Rough figures, taken from calculations and perturbed at random

The nearest-neighbour pair of the O vacancy and the N_O substitutional defect in monoclinic HfO2 (space group P21/c) was studied in approximate HSE06, where its pair binding energy (N_O(+2) + v_O(+2) → N_O–v_O(+4)) equals -0.51 eV. Within approximate HSE06, one Be atom in place of a host Al atom directly beside Hf substituting for Al in wurtzite AlN is found to have a defect-pair binding energy for Be_Al(-1) + Hf_Al(0) → Be_Al–Hf_Al(-1) of 0.61 eV. Within approximate HSE06, beryllium replacing a silicon atom next to an extra, interstitial fluorine atom in 4H-SiC (remark: Be_Si–F_i can rearrange into a lower defect) is found to have a binding energy (positive if they attract) (Be_Si(-1) + F_i(+1) → Be_Si–F_i(0)) of 2.51 eV.